Estimated by a model fitted to DFT

Ca at the Hf position complexed with the N interstitial (Ca_Hf–Nᵢ) in monoclinic hafnium oxide (space group P2₁/c) was studied in surrogate HSE (remark: shallow levels aren't counted), where its transition level above valence band (+1/0) equals 1.61 eV. Within surrogate HSE, W at the Zr position complexed with a vacancy on the Zr sublattice (W_Zr–V_Zr) in HfZrO₄ (HZO) (space group Pc) (alloy with ordered site occupancy) (remark: shallow levels aren't counted) is found to have a transition level above valence band (-5/-7) of 5.51 eV. C on Al's site next to C on N's site in wurtzite AlN (space group P63mc) was studied in surrogate HSE (remark: shallow levels aren't counted), where its transition level above valence band (+4/+1) equals 0.79 eV. Ba at the Zr position complexed with Ti at the Zr position (Ba_Zr–Ti_Zr) in baddeleyite (zirconia) was studied in ML-predicted HSE (remark: shallow levels aren't counted), where its transition level above valence band (-2/-3) equals 4.38 eV. Au at a substitutional site complexed with Ga at a substitutional site (Au_Ge–Ga_Ge) in diamond-cubic germanium was studied in surrogate HSE (remark: shallow levels aren't counted), where its transition level above valence band (0/-1) equals 0.16 eV. Within ML-predicted HSE, F at the O position complexed with I at the N position (F_O–I_N) in sinoite (disilicon dinitride oxide) (remark: shallow levels aren't counted) is found to have a transition level above valence band (-1/-3) of 6.51 eV. Se at a substitutional site complexed with the Fe interstitial (Se_Si–Feᵢ) in diamond cubic silicon (space group Fd3̄m) was studied in ML-HSE (remark: shallow levels aren't counted), where its transition level above valence band (+2/+1) equals 0.47 eV. Within estimated HSE, Re at the Mo position complexed with Ta at the Mo position (Re_Mo–Ta_Mo) in 2H-molybdenum disulfide (remark: shallow levels aren't counted) is found to have a transition level above valence band (0/-1) of 1.42 eV. Ge at the Al position complexed with the Li interstitial (Ge_Al–Liᵢ) in sapphire (alumina) was studied in ML-predicted HSE (remark: shallow levels aren't counted), where its transition level above valence band (-1/-2) equals 7.14 eV. F at the O position complexed with S at the O position (F_O–S_O) in alpha-quartz silica was studied in ML-predicted HSE (remark: shallow levels aren't counted), where its transition level above valence band (+1/-1) equals 5.11 eV. Within ML-HSE, P at the O position complexed with a vacancy on the O sublattice (P_O–V_O) in rutile (titanium dioxide) (remark: shallow levels aren't counted) is found to have a transition level above valence band (+7/+1) of 2.03 eV. Li at a substitutional site complexed with S at a substitutional site (Li_C–S_C) in cubic diamond (carbon) was studied in ML-estimated HSE (remark: shallow levels aren't counted), where its transition level above valence band (0/-1) equals 2.4 eV. Within estimated HSE, Ga at the In position complexed with the H interstitial (Ga_In–Hᵢ) in cubic indium phosphide (space group F4̄3m) (remark: shallow levels aren't counted) is found to have a transition level above valence band (+1/-1) of 1.33 eV. A vacancy on the N sublattice complexed with a native Ga interstitial (V_N–Gaᵢ) in wurtzite gallium nitride (space group P6₃mc) was studied in estimated HSE (remark: shallow levels aren't counted), where its transition level above valence band (0/-1) equals 3.17 eV. Si on C's site next to a vacancy of Si in 4H-SiC (space group P63mc) was studied in ML-HSE (remark: shallow levels aren't counted), where its transition level above valence band (+2/+1) equals 0.34 eV. Cd on Ga's site next to Ti on Ga's site in beta-Ga2O3 (space group C2/m) was studied in ML-predicted HSE (remark: shallow levels aren't counted), where its transition level above valence band (0/-1) equals 4.08 eV. Within ML-estimated HSE, C at the O position complexed with In at the Be position (C_O–In_Be) in alpha-beryllium oxide (remark: shallow levels aren't counted) is found to have a transition level above valence band (+4/+3) of 0.7 eV. Within surrogate HSE, interstitial Cr next to interstitial F in CaF2 (space group Fm-3m) (remark: shallow levels aren't counted) is found to have a transition level above valence band (0/-1) of 6.9 eV. Ag at the In position complexed with P at the In position (Ag_In–P_In) in bixbyite indium oxide was studied in surrogate HSE (remark: shallow levels aren't counted), where its transition level above valence band (+1/0) equals 0.94 eV. F on N's site next to Y on B's site in BN (space group F-43m) was studied in ML-estimated HSE (remark: shallow levels aren't counted), where its transition level above valence band (+2/+1) equals 3.14 eV. Within ML-predicted HSE, Zn on Sn's site next to interstitial Li in rutile SnO2 (space group P42/mnm) (remark: shallow levels aren't counted) is found to have a transition level above valence band (0/-1) of 0.82 eV. Within ML-HSE, Sr at the Zn position complexed with the C interstitial (Sr_Zn–Cᵢ) in zinc-blende ZnS (remark: shallow levels aren't counted) is found to have a transition level above valence band (-1/-2) of 2.69 eV. Within surrogate HSE, a vacancy on the O sublattice complexed with the K interstitial (V_O–Kᵢ) in B4 zinc oxide (remark: shallow levels aren't counted) is found to have a transition level above valence band (+3/+1) of 1.13 eV. B at the In position complexed with Sn at the In position (B_In–Sn_In) in InGaZnO₄ (IGZO) (space group P2/m) (alloy with ordered site occupancy) was studied in ML-HSE (remark: shallow levels aren't counted), where its transition level above valence band (+2/+1) equals 0.06 eV.